A fitted model's guesses for materials that may not exist (not simulated directly):

A neutral vacancy on the selenium sublattice in Ni$_{2}$Sb$_{2}$Se$_{5}$ (I4/mmm) (μ_Se at the Se-rich limit) was studied in ML-r2SCAN+rVV10, where its energy of formation equals 1.28 eV. A neutral vacancy on the germanium sublattice in ordered CaAl$_{2}$Si$_{0.5}$Ge$_{0.5}$N$_{4}$ (R3) (μ_Ge at the Ge-rich limit) was studied in ML-r2SCAN, where its energy of formation equals 6.93 eV. Within ML-r2SCAN, a neutral Br vacancy in Pd6O3BrCl5 (I-4m2) (Br-rich) is found to have an energy of formation of 2.33 eV. A neutral vacancy on the aluminum sublattice in TiAl$_{2}$Sr$_{2}$O$_{7}$ (P$\bar{4}$2$_{1}$m) (μ_Al at the Al-rich limit) was studied in ML-r2SCAN, where its energy of formation equals 11.96 eV. A neutral vacancy on the oxygen sublattice in Mo$_{6}$Ni$_{3}$CuNa$_{2}$O$_{23}$ (Immm) (μ_O at the O-rich limit) was studied in ML-r2SCAN+U, where its energy of formation equals 2.68 eV. A neutral vacancy on the beryllium sublattice in Be$_{13}$ZnS$_{15}$ (P3m1) (μ_Be at the Be-rich limit) was studied in ML-r2SCAN, where its energy of formation equals 2.98 eV. A neutral N vacancy in Ca9In4N10 (Cmcm) (N-rich) was studied in ML-r2SCAN, where its energy of formation equals 0.50 eV. A neutral vacancy on the germanium sublattice in lithium metathiogermanate (Imm2) (μ_Ge at the Ge-rich limit) was studied in ML-r2SCAN+rVV10, where its energy of formation equals 2.75 eV. A neutral Si vacancy in CuCoSiS4 (Imma) (Si-rich) was studied in ML-r2SCAN, where its energy of formation equals 4.47 eV. Within ML-r2SCAN+rVV10, a neutral vacancy on the oxygen sublattice in GaRb$_{7}$P$_{8}$O$_{24}$ (P1) (μ_O at the O-rich limit) is found to have an energy of formation of 3.49 eV. A neutral vacancy on the copper sublattice in Cu$_{4}$Ga$_{6}$Ti$_{9}$Hf$_{2}$Dy$_{3}$ (I$\bar{4}$) (μ_Cu at the Cu-rich limit) was studied in ML-r2SCAN, where its energy of formation equals 1.47 eV. A neutral vacancy on the strontium sublattice in SrAs (P$\bar{6}$2m) (μ_Sr at the Sr-rich limit) was studied in ML-r2SCAN, where its energy of formation equals 4.25 eV. A neutral vacancy on the selenium sublattice in ordered YTe$_{0.2}$Se$_{0.8}$ (C2/m) (μ_Se at the Se-rich limit) was studied in ML-r2SCAN+rVV10, where its energy of formation equals 4.25 eV. A neutral vacancy on the oxygen sublattice in InY$_{3}$O (P$\bar{1}$) (μ_O at the O-rich limit) was studied in ML-r2SCAN, where its energy of formation equals 6.62 eV. Within ML-r2SCANh, a neutral vacant oxygen site (Va(O)) in BaAcO2Br (I4mm) (O-rich growth conditions) is found to have an energy of formation of 6.33 eV. A neutral vacancy on the nitrogen sublattice in Yb$_{2}$Si$_{5}$N$_{8}$ (Cc) (μ_N at the N-rich limit) was studied in ML-r2SCAN, where its energy of formation equals 3.88 eV. Within ML-r2SCAN+rVV10, a neutral Se vacancy in In4TeSe3 (R3m) (Se-rich) is found to have an energy of formation of 2.44 eV. Within ML-r2SCAN, a neutral N vacancy in NaHf2TaN4 (R-3m) (N-rich) is found to have an energy of formation of 3.58 eV. A neutral O vacancy in CdTi(AlO3)2 (R-3) (O-rich) was studied in ML-HSE06, where its energy of formation equals 5.17 eV. A neutral O vacancy in Ca4Ge3O10 (Cmce) (O-rich) was studied in ML-r2SCAN, where its energy of formation equals 4.23 eV. Within ML-r2SCAN, a neutral Ba vacancy in BaDy2O4 (Pnma) (Ba-rich) is found to have an energy of formation of 7.95 eV. A neutral O vacancy in SrGa2O4 (P21/m) (O-rich) was studied in ML-r2SCAN, where its energy of formation equals 5.39 eV. Within ML-r2SCAN, a neutral vacancy on the indium sublattice in In$_{6}$Si$_{2}$GeTe$_{3}$ (Pm) (μ_In at the In-rich limit) is found to have an energy of formation of 1.69 eV. Within ML-r2SCAN, a neutral O vacancy in ZnFe7Si4O16 (Cm) (O-rich) is found to have an energy of formation of 4.70 eV. Within ML-r2SCAN, a neutral vacancy on the magnesium sublattice in Ru$_{2}$MgSc$_{3}$ (P4/mmm) (μ_Mg at the Mg-rich limit) is found to have an energy of formation of 1.37 eV. Within ML-r2SCAN, a neutral vacancy on the iron sublattice in Ir$_{5}$FeIn$_{2}$B$_{2}$ (P4/mbm) (μ_Fe at the Fe-rich limit) is found to have an energy of formation of 0.78 eV. A neutral vacancy on the oxygen sublattice in lanthanum orthoantimonate (I4$_{1}$/a) (μ_O at the O-rich limit) was studied in ML-r2SCAN, where its energy of formation equals 2.58 eV. Within ML-r2SCAN, a neutral vacancy on the oxygen sublattice in NbCrO$_{5}$ (P1) (μ_O at the O-rich limit) is found to have an energy of formation of 1.90 eV. Within ML-r2SCAN, a neutral vacancy on the selenium sublattice in platinum diselenide (R$\bar{3}$m) (μ_Se at the Se-rich limit) is found to have an energy of formation of 2.08 eV. A neutral vacancy on the bismuth sublattice in bismuth telluride (R$\bar{3}$m) (μ_Bi at the Bi-rich limit) was studied in ML-r2SCAN+rVV10, where its energy of formation equals 2.25 eV. Within ML-r2SCAN, a neutral vacancy on the scandium sublattice in Ti$_{3}$Sc (P$\bar{3}$m1) (μ_Sc at the Sc-rich limit) is found to have an energy of formation of 2.32 eV. Within ML-r2SCAN, a neutral vacancy on the gallium sublattice in Ga$_{2}$RhCo$_{2}$ (I4/mmm) (μ_Ga at the Ga-rich limit) is found to have an energy of formation of 1.90 eV.